Estimated by a model fitted to DFT

| crystal | system | method | remark | -2/-3 level, VBM-referenced [eV] |
|---|---|---|---|---|
| monoclinic HfO2 | Ta_Hf-Ti_Hf pair | estimated HSE06 | shallow levels aren't counted | 5.63 |